{"formula": "MnGeO4", "sg": "P21/c", "case": "(10-1)-oriented surface", "xc": "ML-r²SCAN+U", "estimated surface band gap [eV]": 0.7}
{"formula": "Sr3CaN2Br2", "sg": "R-3m", "xc": "ML-DD-r²SCANH with spin-orbit coupling", "smallest vertical gap relative to the band gap Eg, both from DD-r2SCANH [eV]": 0.02}
{"formula": "HfH2Se", "sg": "R3m", "xc": "ML-r2SCAN", "vibrational free energy F_vib at T = 298 K [meV per atom]": 92}
{"formula": "Ba3Al23 intermetallic", "sg": "Pm-3n", "xc": "ML-r2SCAN", "remark": "probably metallic, and in good metals electrons carry most of the heat", "κL,min [W m⁻¹ K⁻¹]": 0.9}
{"formula": "BeTlSbCl6", "sg": "P3", "xc": "ML-HSE06", "estimated minimum direct band gap with spin-orbit coupling [eV]": 4.4}
{"formula": "rubidium copper gold sulfide Rb2CuAuS2", "sg": "P-1", "xc": "ML-r²SCAN+rVV10", "volume [Å³/atom]": 28}
{"formula": "sodium cobalt selenide NaCoSe2", "sg": "R-3m", "xc": "ML-r²SCAN+rVV10", "formation energy per atom including spin-orbit coupling [eV/atom]": -0.7}
{"formula": "radium lanthanum manganese selenide RaLa2MnSe5", "sg": "I4/mcm", "case": "calculated at 300 K", "xc": "ML-r²SCAN+rVV10", "frequency at 90% cumulative lattice thermal conductivity [cm^-1]": 111}
{"formula": "zinc beryllium sulfide Zn4BeS5", "sg": "I-4m2", "case": "F_{S}, growth conditions most conducive to defect formation", "xc": "ML-r²SCAN with HSE06 band edges", "remark": "further charges may be stable", "E_form at the VBM (q = +1) [eV]": -0.1}
{"formula": "La2PtPdIn intermetallic", "sg": "P1", "xc": "ML-r2SCAN", "resistivity–mean free path product (ρλ) [×10⁻¹⁶ Ω m²]": 25}
{"formula": "HfAuAl2 intermetallic", "sg": "P4/mmm", "xc": "ML-r2SCAN", "reflectance (λ = 450 nm) [%]": 49}
{"formula": "Ca2PdY intermetallic", "sg": "R3m", "xc": "ML-r²SCAN+rVV10", "volume [Å³/atom]": 33}
{"formula": "Ca3RuIn3 intermetallic", "sg": "R-3", "xc": "ML-r2SCAN", "formation energy per atom including spin-orbit coupling [eV/atom]": -0.4}
{"formula": "In0.4375Ga0.5625As/In0.3125Al0.5625Ga0.125P on GaAs(001)", "xc": "ML-HSE06+SOC", "estimated band gap Eg of In0.4375Ga0.5625As [eV]": 0.8}
{"formula": "FeLaCrMoO6", "sg": "P-1", "xc": "ML-r²SCAN+U", "energy separation to the next valence band of the same spin [eV]": 0.03}
{"formula": "Ca2Ge2Au", "sg": "Immm", "xc": "ML-r2SCAN", "atomisation energy per atom including spin-orbit effects [eV/atom]": 3.8}
{"formula": "Cd7Al intermetallic", "sg": "P-6m2", "xc": "ML-r2SCAN", "cohesive energy Ec [eV/atom]": 1.7}
{"formula": "Ge9H20Cl2N2O5Pt", "sg": "P-1", "xc": "ML-r²SCAN+SOC", "r2SCAN gap with SOC [eV]": 2.9}
{"formula": "Ba3SrCa4Sb8Au8", "sg": "R3m", "xc": "ML-r²SCAN+rVV10", "Poisson ratio": 0.29}
{"formula": "BiP4RuS3O10", "sg": "R-3", "xc": "ML-r2SCAN", "FM stabilisation energy against the most favourable competing order [meV per magnetic atom]": -1}
{"formula": "IrAs3", "sg": "Im-3", "xc": "ML-r2SCAN", "formation energy per atom including spin-orbit coupling [eV/atom]": -0.5}
{"formula": "hafnium titanium antimonide Hf3TiSb2", "sg": "Immm", "xc": "ML-r2SCAN", "interband part of Im ε(ω) at a photon energy of 0.75 eV": 41}
{"formula": "silver vanadium oxide Ag6VO12", "sg": "Pnc2", "xc": "ML-r2SCAN", "largest local spin moment inside an integration sphere [Bohr magnetons]": 0.4}
{"formula": "Cu6Bi2SbTe3", "sg": "C2/m", "xc": "ML-r²SCAN+rVV10", "energy width ΔE of the hyperbolic window [eV]": 0.00}
{"formula": "ErZnAl", "sg": "Pnma", "xc": "ML-r2SCAN", "interband part of Im ε(ω) at a photon energy of 3 eV": 13}
{"formula": "lithium niobium oxide LiNb3O8", "sg": "C2/c", "xc": "ML-HSE06", "reflectance in the transparent region below the gap": 0.14}
{"formula": "platinum manganese tin oxide PtMnSnO6", "sg": "P42nm", "xc": "ML-r2SCAN", "hole effective mass in the ab plane [m_e]": 4}
{"formula": "Mg6MnAl2 intermetallic", "sg": "P-62m", "xc": "ML-r2SCAN", "interband part of Im ε(ω) at a photon energy of 3 eV": 8}
{"formula": "La2ThMoPt2 intermetallic", "sg": "F-43m", "xc": "ML-r2SCAN", "ε2 at 633 nm": 22}
{"formula": "Al2Cu2PtRhTi2", "sg": "P-4m2", "xc": "ML-r2SCAN", "ωp,max [eV]": 3.2}
{"formula": "Re2O13S2", "sg": "Pba2", "xc": "ML-r²SCAN+SOC", "spin splitting of the valence band [meV]": 0.8}
{"formula": "ScTiPtGa", "sg": "F-43m", "xc": "ML-r2SCAN", "real permittivity ε′ at 633 nm": 1}